Machine-learning estimates, not calculations

Q: What does ML-r2SCAN+rVV10 give for an I4$_{1}$/amd Sn(100)/F-43m GaSb(111)A junction (remark: this method failed a lab check: work of separation)?
A: The interface separation energy is 0.73 J/m^2.

Task: estimate the ML-r2SCAN+rVV10 result for a Pm-3m ScPt(110)/I-42d AgAlTe$_{2}$(101) junction (remark: this method failed a lab check: work of separation).
Answer: interface separation energy 1.37 J/m^2

Task: estimate the ML-r2SCAN+rVV10 result for rhombohedral zinc metatitanate (10$\bar{1}$4)/cubic cesium hexachloroplatinate (110).
Answer: interface separation energy 0.34 J/m^2

Task: estimate the ML-r2SCAN+rVV10 result for a Pm-3m TbHg(110)/Fdd2 Y$_{3}$Ge$_{5}$(001) junction.
Answer: interface separation energy 1.91 J/m^2

Task: estimate the ML-r2SCAN+rVV10 result for a P4/mmm MnPt(001)/P-43m Cu$_{3}$TaSe$_{4}$(100) junction (remark: this method failed a lab check: work of separation).
Answer: interface separation energy 1.48 J/m^2

Task: estimate the ML-r2SCAN+rVV10 result for a P6/mmm YCu$_{5}$(0001)/F-43m CdS(100) junction (remark: this method failed a lab check: work of separation).
Answer: interface separation energy 2.3 J/m^2

Task: estimate the ML-r2SCAN+rVV10 result for an I4/mmm HfH$_{2}$(101)/Fm-3m ZrC(100) junction.
Answer: interface separation energy 2.1 J/m^2

Q: What does ML-r2SCAN+rVV10 give for a P-3m1 PdTe$_{2}$(0001)/Pnnm PtO$_{2}$(010) junction (remark: this method failed a lab check: work of separation)?
A: The interface separation energy is 1.32 J/m^2.

Q: What does ML-r2SCAN+rVV10 give for an I4$_{1}$/a CaMoO$_{4}$(001)/I4$_{1}$/a SrMoO$_{4}$(001) junction?
A: The interface separation energy is 1.4 J/m^2.

Task: estimate the ML-r2SCAN+rVV10 result for a P-4m2 AlInAs$_{2}$(100) [zincblende (110)]/Ibam Ba$_{2}$ZnAs$_{2}$(110) junction.
Answer: interface separation energy 0.81 J/m^2

Q: What does ML-r2SCAN+rVV10 give for I4/mmm WSi2(001) on I4/mcm Co2B(101)?
A: The interface separation energy is 4.46 J/m^2.

Task: estimate the ML-r2SCAN+rVV10 result for an Im-3m Nb(110)/P4/mmm MnPt(001) junction.
Answer: interface separation energy 4.21 J/m^2

Task: estimate the ML-r2SCAN+rVV10 result for a P6$_{3}$/mmc Pt$_{2}$B(0001)/Pnma YCuS$_{2}$(001) junction (remark: this method failed a lab check: work of separation).
Answer: interface separation energy 1.11 J/m^2

Task: estimate the ML-r2SCAN+rVV10 result for a F-43m NbFeSb(100)/P4/nmm BiOF(001) junction.
Answer: interface separation energy 0.94 J/m^2

Task: estimate the ML-r2SCAN+rVV10 result for a P-6m2 WC(10-10)/Pm-3m SrHg(110) junction.
Answer: interface separation energy 2.24 J/m^2

Q: What does ML-r2SCAN+rVV10 give for a P6$_{3}$/mcm Y$_{5}$Si$_{3}$(10-10)/Pnma Nb$_{2}$C(100) junction?
A: The interface separation energy is 3.37 J/m^2.

Q: What does ML-r2SCAN+rVV10 give for Fd-3m MgCu2(100) on Cmcm CaTi2O4(001)?
A: The interface separation energy is 1.52 J/m^2.

Task: estimate the ML-r2SCAN+rVV10 result for a P6$_{3}$/m Nb$_{3}$Te$_{4}$(10-10)/Ama2 Sr$_{2}$SnS$_{4}$(100) junction (remark: this method failed a lab check: work of separation).
Answer: interface separation energy 1.06 J/m^2

Q: What does ML-r2SCAN+rVV10 give for a P-3m1 MgI$_{2}$(0001)/I4$_{1}$/amd ThCl$_{4}$(101) junction?
A: The interface separation energy is 0.17 J/m^2.

Q: What does ML-r2SCAN+rVV10 give for I4/mcm Ta2B(001) on P-3m1 SrMg2Sb2(0001) (remark: this method failed a lab check: work of separation)?
A: The interface separation energy is 1.63 J/m^2.

Q: What does ML-r2SCAN+rVV10 give for a P2$_{1}$3 CoSi(110)/Im-3m Mo(110) junction?
A: The interface separation energy is 4.49 J/m^2.

Q: What does ML-r2SCAN+rVV10 give for a Pnma Co$_{2}$Si(100)/C2/c Nb$_{2}$O$_{5}$(111) junction (remark: this method failed a lab check: work of separation)?
A: The interface separation energy is 2.16 J/m^2.

Q: What does ML-r2SCAN+rVV10 give for a P-4m2 HgCdTe$_{2}$(001) [zincblende (100)]/P-3m1 Pr$_{2}$O$_{3}$(0001) junction?
A: The interface separation energy is 0.53 J/m^2.

Task: estimate the ML-r2SCAN+rVV10 result for P4/mmm NbRu(101) on P63/mmc AuSn(0001).
Answer: interface separation energy 2.81 J/m^2